Surrogate-model predictions

{"formula": "monoclinic ZrO2", "case": "single Sc atom replacing Zr next to Ba substituting for Zr", "xc": "surrogate HSE06", "remark": "shallow levels aren't counted", "transition level above valence band (0/-1) [eV]": 0.91}
{"formula": "α-Al2O3", "case": "C_O-Sn_Al complex", "xc": "estimated HSE06", "remark": "shallow levels aren't counted", "E(-1/-3) − E_VBM [eV]": 7.14}
{"formula": "hexagonal GaN", "case": "C at a site normally held by N and the Mn_i defect on neighbouring sites", "xc": "ML-predicted HSE06", "remark": "shallow levels aren't counted", "energy of the +2/+1 transition above the valence band top [eV]": 1.26}
{"formula": "β-Si3N4", "case": "Al on the Si site paired with Ca at a Si site", "xc": "ML-HSE06", "remark": "shallow levels aren't counted", "ε(+1/0) referenced to the valence band edge [eV]": 0.32}
{"formula": "cubic BN", "case": "strontium atom occupying a boron site paired with titanium substituting for boron", "xc": "ML-predicted HSE06", "remark": "shallow levels aren't counted", "ε(+1/0) above the valence band maximum [eV]": 1.16}
{"formula": "HfO2", "sg": "Pca21", "case": "As on Hf's site next to N on O's site", "xc": "ML-estimated HSE06", "remark": "shallow levels aren't counted", "thermodynamic charge transition level (0/-2) from the valence band [eV]": 3.85}
{"formula": "Si2N2O", "sg": "Cmc21", "case": "Ba on Si's site next to S on N's site", "xc": "ML-HSE06", "remark": "shallow levels aren't counted", "0/-1 ionization level above the VBM [eV]": 2.21}
{"formula": "wurtzite AlN", "sg": "P63mc", "case": "phosphorus on the nitrogen site next to a Zr_Al substitution", "xc": "surrogate HSE06", "remark": "shallow levels aren't counted", "transition level above valence band (+3/+2) [eV]": 0.23}